{"formula": "crystalline Nb3Ru–a-ZrO2 interface, interfacial oxygen 7 nm⁻²", "xc": "ML-r2SCAN meta-GGA", "remark": "a learned potential made the glass; this method failed a lab check", "effective work function [eV]": 4.04}
{"formula": "monoclinic Na2MgCrO4", "sg": "Pc, no. 7", "xc": "ML-HSE06 hybrid DFT", "predicted band gap [eV]": 3.49}
{"formula": "orthorhombic Ca7CdO8", "sg": "Pnnm, no. 58", "case": "T/K = 300", "xc": "ML-r²SCAN+U", "isotopically pure lattice thermal conductivity [W/(m K)]": 9.2}
{"formula": "ML Sb2Te3 on a TaN(100) electrode", "xc": "ML-r²SCAN+rVV10", "unrelaxed work of separation [J/m²]": 1.86}